{"compound": "Ca12HfSe5S9", "space_group": "P4/mmm, #123", "method": "ML-GW (G0W0@r²SCAN)", "predicted VBM–CBM gap [eV]": 3.16}
{"compound": "KNa2V3P6Se18", "space_group": "P-1, #2", "method": "ML-DD-r²SCANH with spin-orbit coupling", "predicted VBM–CBM gap [eV]": 2.03}